At the ML-r²SCAN level, C6H12MnN8O2 (C2/c) shows an optical dielectric constant of 2.8.
According to ML-HSE, GaPO$_4$ (gallium phosphate) (No. 20) has an optical dielectric constant of 2.4.
At the ML-r²SCAN level, LuNb3O9 (P21/m) shows an optical dielectric constant of 5.2.
At the ML-HSE level, TiAs2O7 (Pa-3) shows an optical dielectric constant of 3.4.
According to ML-r²SCAN, MgZn7S8 (P-43m) has a r2SCAN electronic dielectric constant of 5.2.
At the ML-HSE level, ordered Mg$_2$BeTe$_{1.5}$S$_{1.5}$ (No. 9) shows an optical dielectric constant of 5.0.
According to ML-r²SCAN, Na$_3$Sc$_3$Ti$_2$Ge$_6$O$_{22}$ (No. 15) has an optical dielectric constant of 3.6.
At the ML-HSE level, KTlTeSe$_4$ (No. 8) shows an optical dielectric constant of 9.
At the ML-r²SCAN level, monoclinic K₃ThF₇ (Cm) shows an optical dielectric constant of 2.0.
According to ML-r²SCAN, BaBi$_2$Te$_4$ (No. 62) has a r2SCAN electronic dielectric constant of 15.
At the ML-HSE level, KMg(O$_2$)$_2$ (No. 1) shows an optical dielectric constant of 2.3.
At the ML-HSE level, Ga$_3$FeO$_6$ (No. 2) shows an optical dielectric constant of 4.0.
According to ML-r²SCAN, Sc2Al31B2N35 (P2/m) has an optical dielectric constant of 4.4.
According to ML-r²SCAN, Sr3CdPdO6 (R-3c) has an optical dielectric constant of 4.8.
At the ML-r2SCANh level, SmPaSe$_4$ (No. 166) shows an optical dielectric constant of 9.
According to ML-HSE, ordered Mg$_{0.25}$Zn$_{0.75}$Te (No. 121) has an optical dielectric constant of 6.7.
At the ML-r²SCAN level, ZnAl4P4Se (Pmmn) shows a r2SCAN electronic dielectric constant of 7.2.
At the ML-r²SCAN level, tetragonal Ag₂ZnTiTe₄ (I-42m) shows a r2SCAN electronic dielectric constant of 11.
According to ML-HSE, LiFeB$_2$O$_5$ (No. 2) has an optical dielectric constant of 3.3.
At the ML-HSE level, Ta5Bi3Rh2O20 (P21/c) shows an optical dielectric constant of 5.6.
At the ML-HSE level, AgCuCoF$_6$ (No. 15) shows an optical dielectric constant of 2.6.
At the ML-r2SCAN and r2SCAN+rVV10 level, SrZn$_{15}$SiTeS$_{17}$ (No. 2) shows an optical dielectric constant of 5.5.
According to ML-HSE, C$_4$H$_4$Zn$_2$O$_6$ (No. 9) has an optical dielectric constant of 2.4.
At the ML-HSE level, AgGaS2 (Pna21) shows an optical dielectric constant of 5.7.